Task: estimate the ML-DFT-r2SCAN result for the (20-23) Fe6MoTa2 surface in #187.
Answer: γ_surf 2.9 J/m^2

Q: What does ML-r2SCAN+rVV10 give for PrB6(111)/BAs(100), lattice match 2 (remark: this method failed a lab check)?
A: The interface separation energy is 1.6 J/m^2.

Task: estimate the ML-DFT-r2SCAN result for Rh21CuInMn3Zr2 in #143.
Answer: plasma frequency ωp 3.1 eV

Task: estimate the ML-r2SCAN+rVV10 result for Zr2S in P63/mmc.
Answer: modulus of elasticity in shear 68 GPa

Q: What does ML-r2SCAN+rVV10 give for glassy Ta56C44 (2.778 g/cc) (remark: a learned potential made the glass)?
A: The modulus of elasticity is 348 GPa.

Task: estimate the ML-DFT-HSE06 result for Sn_{In} in InHg2CuS4 in #31 (remark: further charges may be stable).
Answer: (−1/0) charge transition level above the VBM 1.0 eV

Q: What does an ML model of a dielectric-dependent hybrid + SOC give for LaGaO3/KTaxSb1−xO3 (x = 0.5), (001) orientation, at the in-plane lattice constant of LaScO3 (remark: this method failed a lab check)?
A: The barrier height for holes going from LaGaO3 to KTa0.5Sb0.5O3 is 0.3 eV.

Q: What does ML-DFT-HSE06 give for Cs3Sb2I9 in P63/mcm?
A: The electronic dielectric constant is 5.0.

Q: What does ML-r2SCAN with HSE06 band edges give for Zn_{Ge} in AgCu7Ga8Ge8S8 in #70 (remark: further charges may be stable)?
A: The (−1/0) charge transition level above the VBM is 0.1 eV.

Q: What does ML-r2SCAN+rVV10 with HSE06 band edges give for tetragonal ZrO2(001) contacted by Fe(110) (remark: this method failed a lab check)?
A: The ΦBn is 1.2 eV.

Q: What does ML-r2SCAN+rVV10 with HSE06 band edges give for V_{Te} in BeMg3Te4 in #121 (defect formation energy minimized over growth conditions) (remark: further charges may be stable)?
A: The formation energy (EF = Eg/2) is 2.8 eV.

Task: estimate the ML-HSE06 + SOC result for AlAs1−xPx (x = 0.8125)/ZnSe, (001) orientation, at the in-plane lattice constant of Al0.3125Ga0.6875P (remark: this method failed a lab check).
Answer: barrier height for holes going from AlAs0.1875P0.8125 to ZnSe -0.1 eV

Task: estimate the ML-r2SCAN+rVV10 result for glassy 50TiO2–43ZnO–7HfO2 (mol%) (remark: a learned potential made the glass).
Answer: modulus of elasticity 113 GPa

Q: What does ML-DFT-r2SCAN give for MgLiCsO2 in #12?
A: The K0 is 51 GPa.

Q: What does ML-DFT-r2SCAN give for the (001) Ca3Zr3AlSi3Ir7 surface in #111?
A: The WF is 2.9 eV.

Q: What does ML-DFT-r2SCAN give for HfOs on InAlAs2(001)?
A: The specific interface energy γi is 0.9 J/m^2.